* glassy Nb$_{0.48}$Al$_{0.42}$Ba$_{0.1}$O$_{1.93}$: ML-r2SCAN+rVV10 (remark: a learned potential made the glass) mass density ρ$_{m}$ 4.18 g/cm^3
* BrCs$_{2}$HO in P2$_{1}$/m: ML-r2SCAN+rVV10 hole effective mass m$_{p}$* 8.7 m_e
* CoO$_{4}$V(001) surface in Pm: ML-r2SCAN surface energy 0.63 J/m^2
* beta-sodium gallate: ML-r2SCAN+rVV10 CBM effective mass 0.38 m_e